## Cr1 Mn1 Mo1 Nb1 in F-43m, No. 216
ML-r²SCAN results
LSPR quality factor −ε′/ε″ (λ = 633 nm): 0.0